Surrogate-model predictions:

Task: estimate the ML model of a learned potential result for a-Ge–As–Se (28 at.% Ge, 6 at.% As and 66 at.% Se).
Answer: density 3.96 g/cm³

Task: estimate the ML model of a learned potential result for amorphous Si58Ti31Sc11 oxide.
Answer: density 2.75 g/cm³

Q: What does an ML model of a learned potential give for a-Ga–Ge–Te–S (13 at.% Ga, 21 at.% Ge, 33 at.% Te and 33 at.% S)?
A: The density is 4.33 g/cm³.

Q: What does an ML model of a learned potential give for amorphous Sb16Si6Te66Se12?
A: The density is 5.50 g/cm³.

Q: What does an ML model of a learned potential give for amorphous Si81Ti15Sc4 oxide?
A: The density is 2.32 g/cm³.

Task: estimate the ML model of a learned potential result for amorphous Si71Ti29 oxynitride with 33% N.
Answer: density 2.94 g/cm³

Q: What does an ML model of a learned potential give for amorphous As79Sr14Ta7 oxide?
A: The density is 4.06 g/cm³.

Q: What does an ML model of a learned potential give for a-As–S (62 at.% As and 38 at.% S)?
A: The density is 3.53 g/cm³.

Task: estimate the ML model of a learned potential result for a-Sb–Te–Se (21 at.% Sb, 40 at.% Te and 39 at.% Se).
Answer: density 5.46 g/cm³

Q: What does an ML model of a learned potential give for a-Ge–As–Te–Se (30 at.% Ge, 21 at.% As, 40 at.% Te and 9 at.% Se)?
A: The density is 5.04 g/cm³.

Q: What does an ML model of a learned potential give for a-SiAlLaOx (Si:Al:La = 57:25:18)?
A: The density is 3.14 g/cm³.

Q: What does an ML model of a learned potential give for a-Ge–Te–S (33 at.% Ge, 17 at.% Te and 50 at.% S)?
A: The density is 3.37 g/cm³.

Q: What does an ML model of a learned potential give for a-SiTaOx (Si:Ta = 79:21)?
A: The density is 3.22 g/cm³.

Q: What does an ML model of a learned potential give for a-Ge–As–Se (33 at.% Ge, 20 at.% As and 47 at.% Se)?
A: The density is 4.46 g/cm³.

Task: estimate the ML model of a learned potential result for a-Ga-Al-Ti-O-N (cation ratio Ga:Al:Ti = 67:23:10, N/(N+O) = 0.06).
Answer: density 4.04 g/cm³

Task: estimate the ML model of a learned potential result for a-Al-Ti-Mg-O-N (cation ratio Al:Ti:Mg = 89:8:3, N/(N+O) = 0.39).
Answer: density 3.07 g/cm³

Task: estimate the ML model of a learned potential result for a-SiTaOx (Si:Ta = 54:46).
Answer: density 4.33 g/cm³

Q: What does an ML model of a learned potential give for a-Ga–Si–As–Te (9 at.% Ga, 16 at.% Si, 30 at.% As and 45 at.% Te)?
A: The density is 4.70 g/cm³.

Q: What does an ML model of a learned potential give for a-Si-Sc-Ta-O-N (cation ratio Si:Sc:Ta = 62:29:9, N/(N+O) = 0.17)?
A: The density is 3.33 g/cm³.

Task: estimate the ML model of a learned potential result for amorphous Si47Ta43Al10 oxynitride with 22% N.
Answer: density 4.77 g/cm³

Q: What does an ML model of a learned potential give for amorphous As90Mg10 oxide?
A: The density is 3.48 g/cm³.

Task: estimate the ML model of a learned potential result for amorphous As80Mg20 oxynitride with 32% N.
Answer: density 3.94 g/cm³

Task: estimate the ML model of a learned potential result for a-Si-Mg-Ta-O-N (cation ratio Si:Mg:Ta = 58:36:6, N/(N+O) = 0.31).
Answer: density 3.18 g/cm³

Task: estimate the ML model of a learned potential result for a-Si-Sr-O-N (cation ratio Si:Sr = 74:26, N/(N+O) = 0.35).
Answer: density 3.18 g/cm³